In place of calculations or measurements, all entries below give a machine-learned model's estimate of what the named method would yield. Some random noise has been added.

[ML-predicted HSE06] The complex binding energy (sum of the two neutral formation energies minus that of the neutral pair) for a single Sr atom replacing B next to an extra W atom between lattice sites in cubic BN is 6.04 eV.
Within ML-predicted HSE06, the pairwise binding energy for a single Hf vacancy next to a vacant Si site in hafnon, HfSiO4 (remark: all defects neutral) comes to 3.21 eV.
In the case of a dopant-vacancy complex of composition TeAl3V in silicon, the full dissociation energy (cost of separating the cluster into a vacancy and individual dopants, all neutral) from ML-predicted HSE06 is 6.32 eV.
[ML-predicted r2SCAN] The relaxed separation work for the CuPd(110)/X1 oxyorthosilicate-type La2SiO5(-101) interface with C at an areal density of 2.8 nm^-2 (remark: not checked against measurements) is 1.0 J/m2.
As for FeGe on Ge(110) with a single Ni interstitial at the interface (remark: an idealized interface), the dopant segregation energy (best interface site relative to the semiconductor interior, negative if the interface is preferred) with ML-predicted r2SCAN comes out at about -1.5 eV.
